Crystal & Symmetry & Functional & Remark & Maximum spin moment within an atomic sphere [Bohr magnetons] \\
\hline
hexagonal Co$_{3}$RhSc$_{2}$ & P6$_{3}$/mmc & ML-r²SCAN & - & 1.74 \\
AuV2Ga & Cmcm & ML-r²SCAN & - & 1.63 \\
monoclinic Ba$_{2}$Cu$_{2}$PuS$_{5}$ & C2/m & ML-r²SCAN & - & 4.20 \\
monoclinic Cr$_{3}$Se$_{4}$ & C2/m & ML-r²SCAN & - & 3.33 \\
orthorhombic HoIr$_{2}$Ni$_{4}$Sn & Pnnm & ML-r²SCAN & 4f moments left out & 0.47 \\
monoclinic BaCr$_{2}$F$_{6}$ & C2 & ML-r2SCAN+U & - & 3.08 \\
hexagonal Ge$_{3}$Mn$_{7}$Pt$_{2}$Zr & P6mm & ML-r²SCAN & - & 3.65 \\
monoclinic Ir$_{2}$Na$_{2}$NpO$_{6}$ & C2/m & ML-r²SCAN & - & 1.64 \\
tetragonal As$_{2}$BeMn$_{2}$ & I4/mmm & ML-r²SCAN & - & 3.71 \\
hexagonal Sc$_{2}$U & P6/mmm & ML-r²SCAN & - & 1.53 \\
monoclinic Cr$_{2}$MgO$_{6}$ & C2/m & ML-r2SCAN+U & - & 0.81 \\
tetragonal GaIrO$_{6}$Sc & I$\bar{4}$ & ML-r²SCAN & - & 0.99 \\
orthorhombic Mn$_{2}$Sc$_{6}$Zn & Immm & ML-r²SCAN & - & 3.27 \\
La2Co2W & C2/c & ML-r²SCAN & - & 0.76 \\
rhombohedral Fe$_{3}$MgO$_{6}$ & R3 & ML-r2SCAN+U & - & 4.00 \\
orthorhombic BaSb$_{4}$V$_{3}$ & Fmmm & ML-r²SCAN & - & 1.78 \\
trigonal Ca$_{2}$GdO$_{3}$ & P$\bar{3}$m1 & ML-r²SCAN & - & 6.99 \\
monoclinic Ba$_{8}$CuMg$_{2}$ & C2/m & ML-r²SCAN & - & 0.14 \\
orthorhombic GeV$_{3}$ & Pmm2 & ML-r²SCAN & - & 0.47 \\
tetragonal AlCr$_{4}$Ir$_{2}$Rh & I4/mmm & ML-r²SCAN & - & 2.71 \\
orthorhombic B$_{13}$Cr$_{3}$FeLa & Pbam & ML-r²SCAN & - & 1.65 \\
MgLu2CuN & P4/mmm & ML-r²SCAN & - & 0.11 \\
orthorhombic DyLaMoO$_{6}$ & Pca2$_{1}$ & ML-r²SCAN & 4f moments left out & 0.69 \\
monoclinic Fe$_{5}$Fr$_{7}$S$_{10}$ & C2/c & ML-r2SCAN+rVV10 & - & 3.41 \\
tetragonal BaBiCoMg$_{2}$Sn & P4/mmm & ML-r²SCAN & - & 1.29 \\
K2VO3F & P4/nmm & ML-r2SCAN+U & - & 0.81 \\
monoclinic AlMn$_{2}$Mo$_{2}$RhZn$_{2}$ & P2/c & ML-r²SCAN & - & 3.39 \\
orthorhombic C$_{2}$MnSm$_{2}$ & Pnma & ML-r²SCAN & 4f moments left out & 1.41 \\
tetragonal C$_{2}$CdFe$_{2}$InSc$_{4}$ & P4/mmm & ML-r²SCAN & - & 2.23 \\
tetragonal Al$_{10}$Gd$_{2}$Pd$_{5}$Si$_{2}$ & I4/mmm & ML-r²SCAN & - & 7.13 \\
Sc2NiSiS4 & Fmm2 & ML-r²SCAN & - & 0.61 \\
rhombohedral BaCaGe$_{2}$Mn$_{2}$ & R3m & ML-r²SCAN & - & 4.07 \\